Machine-learning estimates for known or invented materials (not calculations)

Ba3Ga3TaSi2O14 (space group P321, no. 150), calculated at 300 K by ML-DFT (r2SCAN) -> median group velocity vg of the heat carriers 2.58 km/s
Mg3VO4 (space group Cmmm, no. 65), calculated at 300 K by ML-r2SCAN+U -> median group velocity vg of the heat carriers 5.11 km/s
YScMnS6 (space group Pnma, no. 62), calculated at 300 K by ML-r2SCAN+rVV10 -> median group velocity vg of the heat carriers 2.69 km/s
BaGaSnH (space group R3m, no. 160), calculated at 300 K by ML-DFT (r2SCAN) -> median group velocity vg of the heat carriers 1.90 km/s